{"compound": "cubic Ca2FeWO6", "space_group": "Fm-3m", "method": "ML-r2SCAN+U", "first moment of the normalized phonon density of states [1/cm]": 324}
{"compound": "Sc2MnSi2", "space_group": "P4/mbm", "method": "ML-DFT-r2SCAN", "imaginary part of the interband dielectric function at 1.25 eV": 22}
{"compound": "triclinic Pb3IrO7", "space_group": "P-1", "method": "ML-DFT-r2SCAN", "logarithmic volume derivative of the magnetic moment": 0.8}
{"compound": "monoclinic Hg2As3Cl", "space_group": "C2/c", "method": "ML-r2SCAN+SOC", "conduction-band spin-splitting constant α [eV Å]": 0.000}
{"compound": "Mg4AgAl", "space_group": "Amm2", "method": "ML-DFT-r2SCAN", "luminous transmittance of a 10 nm thick film [%]": 18}
{"compound": "sillenite-type bismuth silicon oxide", "system": "neutral oxygen vacancy, O-rich", "method": "ML-DFT-r2SCAN", "total moment difference (final − initial) [μ_B]": 0.0}
{"compound": "tetragonal BaCaZr2O6", "space_group": "P4/mmm", "method": "ML-DFT-r2SCAN", "electron effective mass in the ab plane [mₑ]": 0.5}
{"compound": "trigonal RbCrHgI6", "space_group": "P312", "method": "ML-r2SCAN+rVV10", "estimated smallest direct gap including spin–orbit coupling (SOC) [eV]": 1.3}
{"compound": "cubic LiRh2Ga", "space_group": "Fm-3m", "method": "ML-DFT-r2SCAN", "E-modulus [GPa]": 203}
{"compound": "triclinic Be2ZnGa6O12", "space_group": "P-1", "method": "ML-DFT-r2SCAN", "Fröhlich coupling constant α for holes": 5}
{"compound": "hexagonal Ba3Pd5In", "space_group": "P63/mcm", "method": "ML-DFT-r2SCAN", "avg. Im ε_inter for λ from 800 to 2500 nm": 25}
{"compound": "cubic Ca3SnO", "space_group": "Pm-3m", "method": "ML-r2SCAN+rVV10", "imaginary part of the interband dielectric function at 1.5 eV": 5.1}
{"compound": "monoclinic Mg2VSe2O", "space_group": "Cm", "system": "at 300 K", "method": "ML-DFT-r2SCAN", "phonon frequency at which cumulative κ_lat reaches 50% of the total [1/cm]": 57}
{"compound": "trigonal Ta5VC3", "space_group": "P31m", "method": "ML-DFT-r2SCAN", "E(lowest non-FM order) − E(FM) [meV per magnetic atom]": -5}
{"compound": "ErPtBi", "space_group": "F-43m", "method": "ML-DFT-r2SCAN", "remark": "probably metallic, and in good metals electrons carry most of the heat", "glass limit of κ_lat [W m-1 K-1]": 0.49}
{"compound": "AuGe5Te4", "space_group": "C2/m", "method": "ML-r2SCAN+rVV10", "reflectance at the dip minimum [%]": 71}
{"compound": "monoclinic CsBa12Te2As3C6", "space_group": "C2/c", "system": "at 300 K", "method": "ML-DFT-r2SCAN", "100 × κC/(κP + κC)": 30}
{"compound": "C30H30Dy2N2O16", "space_group": "P-1", "method": "ML-r2SCAN+rVV10", "remark": "4f levels left out", "estimated minimum direct band gap [eV]": 3.6}
{"compound": "rhombohedral KPbTiTaO6", "space_group": "R3m", "method": "ML-DFT-HSE06", "optical polarizability [Å³ per formula unit]": 18}
{"compound": "tetragonal CaIr2Al2B", "space_group": "P4/mmm", "method": "ML-DFT-r2SCAN", "Poisson's ratio ν": 0.23}
{"compound": "orthorhombic lutetium sulfide", "space_group": "Pnma", "system": "at 300 K", "method": "ML-DFT-r2SCAN", "100 × κC/(κP + κC)": 6}
{"compound": "monoclinic HoSeCl", "space_group": "P21", "method": "ML-DFT-r2SCAN", "ΘD from the first moment of the phonon DOS [K]": 267}
{"compound": "hexagonal SrMgOTe", "space_group": "P63mc", "method": "ML-r2SCAN, of the electrons alone, at long wavelengths", "optical anisotropy Δn": 0.17}